| Formula | Symmetry | Case | Theory | Remark | Result |
|---|---|---|---|---|---|
| crystalline Ni3Sn on a hafnium oxide substrate, with 7 interfacial O atoms per nm² | - | - | ML-r2SCAN | a learned potential made the glass; this method failed a lab check | effective work function 5.4 eV |
| junction between In0.75Ga0.25P and AlAs0.1875Sb0.8125, coherently strained to (001)-oriented InAs | - | - | ML-HSE06 + SOC | this method failed a lab check | electron barrier from the first layer into the second 0.9 eV |
| titanium (0001) on top of tantalum monoboride (101) | - | - | ML-r²SCAN+rVV10 | this method failed a lab check | work of separation 5.0 J/m² |
| Cu2GaSe3 | Imm2 | (101) surface | ML-r2SCAN | - | surface energy 0.5 J/m2 |
| Mg3Au4Ca7 | C2/m, No. 12 | - | ML-r2SCAN | - | plasma frequency 3.3 eV |
| junction between magnesium selenide and Al0.6875Ga0.3125As0.25Sb0.75, coherently strained to (001)-oriented InAs | - | - | ML-HSE06 + SOC | this method failed a lab check | electron barrier from the first layer into the second 0.2 eV |
| AgCuIn2S4 | I-42m | interstitial S | ML-HSE06 | further charges may be stable | transition level above valence band (+1/0) 0.3 eV |
| NdFeO3 | C2/c, No. 15 | - | ML-r²SCAN+U | without LO-TO splitting | highest zone-center phonon 680 cm-1 |